Estimated by a model fitted to DFT

* hexagonal aluminum diboride (0001)/orthorhombic nickel germanide (001) interface: ML-estimated r2SCAN+rVV10 work of separation (WoS) 2.45 J m⁻²